crystal & symmetry & system & functional & defect formation enthalpy ΔH$_f$ [eV] \\
\hline
monoclinic LiRh$_5$S$_8$ & C2/m, #12 & neutral Rh vacancy, in the rhodium-rich limit & ML-r2SCAN & 2.49 \\